(Eu,La)O$_x$-inserted amorphous SiO$_2$/HfO$_2$ (inserted cations: 50% Eu, 50% La)
functional: ML-r2SCAN meta-GGA
remark: a learned potential made the glass; this method failed a lab check; the HfO2 is largely crystalline
ΔV$_T$: -0.547 V